Approximate values: calculated results with some random noise added.

Evaluating the change in band lineup (In0.5Al0.5As minus In0.5Ga0.5As) for Sb replacing As at the interface between In0.5Al0.5As and the In0.5Ga0.5As(001) substrate (sheet concentration of 1.44×10¹⁴ atoms/cm²) with approximate HSE gives 0.0 eV.
The change in band lineup (In0.25Ga0.75As minus GaAs) that approximate r²SCAN assigns to N in place of As at the interface of In0.25Ga0.75As on GaAs(001) (1.56×10¹⁴ per cm²) is 0.0 eV.
Based on approximate HSE, the change in ΔEv and ΔEc (GaP − Si) for the O interstitial at the interface between GaP and the Si(001) substrate (sheet concentration of 1.69×10¹⁴ atoms/cm²) is estimated at 0.08 eV.
The approximate HSE functional places the change in band lineup (In0.5Ga0.5As minus InP) for N incorporated on As or P sites at the In0.5Ga0.5As/InP(001) heterojunction interface (sheet concentration of 1.43×10¹⁴ atoms/cm²) at about 0.0 eV.
This section concerns In0.5Al0.5As on InP(001) with Cl incorporated interstitially at the interface (sheet concentration of 1.43×10¹⁴ atoms/cm²) (remark: a nearly equal site gives another shift), whose change in band lineup (In0.5Al0.5As minus InP) in approximate HSE is -0.07 eV.
The band offset shift (Ge − Si0.25Ge0.75) for O_i at the Ge/Si0.25Ge0.75(001) heterointerface (sheet concentration of 1.59×10¹⁴ atoms/cm²) (remark: the alloy is an ordered stand-in), according to approximate HSE, is -0.05 eV.
Approximate HSE change in band lineup (Al0.5Ga0.5As minus GaAs) for Fe incorporated on Al or Ga sites at the Al0.5Ga0.5As/GaAs(001) heterojunction interface (sheet concentration of 1.56×10¹⁴ atoms/cm²): about 0.02 eV.
Note that the approximate HSE change in band offsets (germanium relative to silicon) for substitutional Sn on Ge or Si sites at the Ge/Si(111) interface (sheet concentration of 1.95×10¹⁴ atoms/cm²) is 0.0 eV.
The approximate HSE functional places the change in band lineup (In0.5Ga0.5P minus GaAs) for Sb incorporated on As or P sites at the In0.5Ga0.5P/GaAs(001) heterojunction interface (sheet concentration of 1.56×10¹⁴ atoms/cm²) at about 0.0 eV.
With the approximate HSE functional, the change in band lineup (Al0.25Ga0.75As minus GaAs) for B in place of Al or Ga at the interface of Al0.25Ga0.75As on GaAs(001) (1.56×10¹⁴ per cm²) works out to 0.0 eV.
In approximate r²SCAN, the change in band lineup (In0.5Ga0.5As minus InP) associated with Sb incorporated on As or P sites at the In0.5Ga0.5As/InP(001) heterojunction interface (sheet concentration of 0.72×10¹⁴ atoms/cm²) is about 0.00 eV.
The approximate r²SCAN change in band lineup (AlN minus GaN) for Fe incorporated on Al or Ga sites at the AlN/GaN(0001) heterojunction interface (sheet concentration of 2.85×10¹⁴ atoms/cm²) is about -0.05 eV.
Based on approximate r²SCAN, the change in band lineup (In0.25Ga0.75N minus GaN) for B incorporated on Ga or In sites at the In0.25Ga0.75N/GaN(0001) heterojunction interface (sheet concentration of 2.85×10¹⁴ atoms/cm²) is estimated at -0.18 eV.
Approximate r²SCAN | Ge in place of Si at the interface of GaP on Si(001) (1.69×10¹⁴ per cm²) | change in ΔEv and ΔEc (GaP − Si) | 0.0 eV
Property: change in band lineup (In0.5Al0.5As minus In0.5Ga0.5As); system: O in place of As at the interface of In0.5Al0.5As on In0.5Ga0.5As(001) (1.44×10¹⁴ per cm²); approximate HSE value: about 0.03 eV.
